Estimates for ideal, clean interfaces

gallium antimonide (111)A [F-43m] with a gallium(001) [Cmce] overlayer was studied in ML-r²SCAN+rVV10 (remark: this method failed a lab check: work of separation), where its work of separation (WoS) equals 1.08 J m-2. calcium peroxide (001) [I4/mmm] with a terbium monotelluride (100) [Fm-3m] overlayer was studied in ML-r²SCAN+rVV10 (remark: this method failed a lab check: work of separation), where its work of separation (WoS) equals 2.63 J m-2. Ba2ZrS4(001) [I4/mmm] with a BaCu2O2(001) [I41/amd] overlayer was studied in ML-r²SCAN+rVV10, where its work of separation (WoS) equals 1.07 J m-2. vanadium aluminum carbide (0001) [P63/mmc] with a titanium disilicide (111) [Fddd] overlayer was studied in ML-r²SCAN+rVV10, where its work of separation (WoS) equals 4.15 J m-2. Within ML-r²SCAN+rVV10, Ru2Si(001) [Pnma] with a gold(100) [Fm-3m] overlayer is found to have a work of separation (WoS) of 2.77 J m-2. divanadium carbide (110) [Pbcn] with a ruthenium aluminide (110) [Pm-3m] overlayer was studied in ML-r²SCAN+rVV10, where its work of separation (WoS) equals 4.83 J m-2.